Properties predicted by machine learning (not first-principles results).

When SnZn2Se4 in I-42m is calculated with ML-r2SCAN, the high-frequency dielectric constant is 7.0. When GaAgP2S6 in C2 is calculated with ML-r²SCAN and r²SCAN+rVV10, the static dielectric constant ε0 is 12. We ran an ML model of the study of adsorption in HSE06+D4 (starting from r²SCAN's structures) on a Sc4SiAg2(001) slab in I4/mmm and found that its O adsorption energy (HSE06+D4) is -2.7 eV. We ran ML-r²SCAN, quasi-harmonic to first order on Gd2BaO4 in P6_3/mcm and found that its mean linear thermal expansion coefficient at 300 K from r2SCAN is 10 ppm/°C.